Compound; Space group; Case; Method; Remark; Result
Ca3Mg3H4Se2O2; R-3m; -; ML-r2SCAN+rVV10; -; estimated band gap Eg 3.18 eV
Ag3In contact on diamond(001); -; -; ML-r2SCAN with HSE06 band edges; this method failed a lab check; n-type Schottky barrier 4.42 eV
tetragonal Bi2Sr4Te; I-42d; -; ML-r2SCAN+rVV10; without LO-TO splitting; highest optical phonon frequency at Γ 144 cm^-1
Tl contact on c-BN(001); -; -; ML-r2SCAN with HSE06 band edges; this method failed a lab check; n-type Schottky barrier 2.99 eV
Li2SrMnV2O8; P21; (001) surface; ML-r2SCAN+U; -; valence band maximum below the vacuum level 4.95 eV
trigonal ordered Ba0.25Sr0.75BeSi; P-3m1; -; ML-HSE; -; estimated band gap Eg 0.00 eV
monoclinic Sc2Cd2Te5; C2; (001) slab; an ML model of the study of adsorption in HSE06+D4 (starting from r2SCAN+rVV10's structures); -; ΔE_ads of O (HSE06-D4) 0.78 eV
monoclinic Th2AgYTe6; C2/m; (40-1) slab; ML-r²SCAN; -; valence band maximum below the vacuum level 5.45 eV
Si0.4375Ge0.5625/Si0.25Ge0.75 on Ge(110); -; -; ML-HSE06 + spin-orbit coupling; this method failed a lab check; valence band lineup (first layer measured from the second layer) -0.11 eV
ScMgNb2; Cmcm; (010) surface; ML-r²SCAN; -; work function 3.41 eV
tetragonal AlCu4S4; I-42m; (101) slab; ML-RPBE; -; RPBE-calculated adsorption energy E_ads for CO -0.64 eV
Al(110) (Fm-3m) grown on SrO(100) (Fm-3m); -; -; ML-r2SCAN+rVV10; this method failed a lab check; ideal work of separation (W_sep) 1.03 J m-2
monoclinic ThK2Te3; C2/m; -; ML-r²SCAN; -; compression modulus 22.7 GPa
CaTiO3(001) (orthorhombic perovskite structure)–Nb(110) interface; -; -; ML-r2SCAN+rVV10 with HSE06 band edges; -; n-type Schottky barrier -0.02 eV
interface of Ga0.75Al0.25As with Al0.9375In0.0625P (substrate: InP(001)); -; -; ML-HSE06 + spin-orbit coupling; this method failed a lab check; conduction band lineup (second layer measured from the first layer) -0.12 eV
trigonal BiGeSbO6; P-31c; -; ML-r2SCAN and r2SCAN+rVV10; -; ion-clamped dielectric constant 4.57